| Compound | Symmetry | System | Functional | Surface energy γ [J m⁻²] |
|---|---|---|---|---|
| Ni9Ag17Ge | R3m | (10-14) surface | ML-r2SCAN | 1.2 |